Estimated by a model fitted to DFT

According to ML-estimated r2SCAN+rVV10, Fm-3m CeO2(111) on R-3m TlErS2(0001) has an ideal work of separation (W_sep) of 0.29 J/m^2.

According to ML-estimated r2SCAN+rVV10, silver (001)/gallium oxide (11−20) (corundum type) (remark: this method failed a lab check: a work of adhesion's change between two substrates) has a separation work of 1.09 J/m^2.